Machine-learning estimates for possibly hypothetical materials (not calculations).

ML-HSE06+SOC gives the In0.6875Ga0.3125As0.1875Sb0.8125/indium phosphide heterojunction, strained to InP (001) (remark: this method failed a lab check) a hole barrier from the first layer into the second of 1.36 eV. ML-r2SCAN+rVV10 predicts that the P6_3/mmc hafnium (10-11)/F-43m gallium arsenide (110) interface (remark: this method failed a lab check) has a work of separation of 2.67 J/m². ML-HSE gives cubic Gd3Sb5O12 in I-43m, No. 217 an estimated band gap of 4.21 eV. ML-r2SCAN+rVV10 with HSE06 band edges predicts that the antimony (0001)/zircon-structured hafnium silicate (100) interface has an electron barrier of 2.67 eV.